Surrogate-model predictions for materials that may not exist (not first-principles results):

orthorhombic Cu₂V₂S₇ in Fdd2, orthorhombic by ML-HSE06 -> reflectance below the gap 0.21
monoclinic SnTh₂Se₅ in C2/c, monoclinic by ML-r2SCAN and HSE06 -> reflectance below the gap 0.27
monoclinic Sc₄N₂O₃ in C2/m, monoclinic by ML-HSE06 -> reflectance below the gap 0.15
monoclinic SrCa₄Be₂Zn₂O₉ in Cc, monoclinic by ML-HSE06 -> reflectance below the gap 0.09
monoclinic Ba₃CuGeO₆ in C2/c, monoclinic by ML-r2SCAN and HSE06 -> reflectance below the gap 0.10
rhombohedral ordered Ba₀.₆₂₅Ca₀.₃₇₅Se in R-3m, rhombohedral by ML-HSE06 -> reflectance below the gap 0.14
Mg2SiSe4 in Pnma by ML-r2SCAN -> reflectance below the gap 0.17
CsClF6 in R-3m by ML-HSE06 -> reflectance below the gap 0.048
orthorhombic MoOCl₄ (molybdenum(VI) tetrachloride oxide) in Pnma, orthorhombic by ML-r2SCAN and r2SCAN+rVV10 -> reflectance below the gap 0.10
triclinic Cr₁₄MoO₂₄ in P-1, triclinic by ML-r2SCAN -> reflectance below the gap 0.20
tetragonal In₂AlAs₃ in I-4m2, tetragonal by ML-HSE06 -> reflectance below the gap 0.27
triclinic NaHfMnZnAs₃ in P1, triclinic by ML-HSE06 -> reflectance below the gap 0.28
monoclinic CsNdW₂O₈ in C2/c, monoclinic by ML-r2SCAN -> reflectance below the gap 0.11
orthorhombic MgTiCO₅ in Cmm2, orthorhombic by ML-HSE06 -> reflectance below the gap 0.09
orthorhombic Ba₂ScInS₅ in Cmc2₁, orthorhombic by ML-HSE06 -> reflectance below the gap 0.16
Ca3Fe2O6 in I4/mmm by ML-HSE06 -> reflectance below the gap 0.12
monoclinic BaV₂O₆ (barium metavanadate) in C2/m, monoclinic by ML-HSE06 -> reflectance below the gap 0.09
monoclinic ordered K₀.₂₅Na₀.₇₅MgGaF₆ in P2₁/c, monoclinic by ML-r2SCAN -> reflectance below the gap 0.030
NaCaP in P-62m by ML-HSE06 -> reflectance below the gap 0.19
monoclinic Ce₂Ti₂SiO₉ in C2/m, monoclinic by ML-r2SCAN+U and HSE06 -> reflectance below the gap 0.12
hexagonal Ba₅Sb₂O₉Cl₂ in P6₃/mmc, hexagonal by ML-HSE06 -> reflectance below the gap 0.08
As2O5 in Pmma by ML-HSE06 -> reflectance below the gap 0.09
monoclinic TlC₂O₃N₂H₃ in P2₁/m, monoclinic by ML-r2SCAN -> reflectance below the gap 0.08
triclinic LaAl₃Ge₂C₂O₁₄ in P-1, triclinic by ML-r2SCAN -> reflectance below the gap 0.08
cubic TeO₃ (tellurium trioxide) in Fd-3m, cubic by ML-HSE06 -> reflectance below the gap 0.10
hexagonal Gd₃NiGaS₇ in P6₃, hexagonal by ML-HSE06 -> reflectance below the gap 0.19
perovskite LaZrO₂N by ML-HSE06 -> reflectance below the gap 0.17
monoclinic BaIn₂P₂ in P2₁/c, monoclinic by ML-HSE06 -> reflectance below the gap 0.27
cubic Y₃Ac₂Al₃O₁₂ in Ia-3d, cubic by ML-HSE06 -> reflectance below the gap 0.09
triclinic BaAgF₆ in P-1, triclinic by ML-HSE06 -> reflectance below the gap 0.09
tetragonal Sr₆Mn₆CuTe₃S₃F₈ in P4mm, tetragonal by ML-r2SCAN -> reflectance below the gap 0.16
K2MnSb2S6 in P21/c by ML-r2SCAN+rVV10 and HSE06 -> reflectance below the gap 0.17